Machine-learning estimates, not calculations

According to surrogate HSE06, Ti migration by the interstitial mechanism in SiC (space group P63mc) (4H, charge +4) has a migration barrier of 2.6 eV. At the estimated HSE06 level, a defect pair of a molybdenum dopant on a gallium site and a native nitrogen interstitial in wurtzite GaN (space group P6₃mc) (remark: shallow levels aren't counted) shows a (3+/2+) charge transition level above the VBM of 0.34 eV.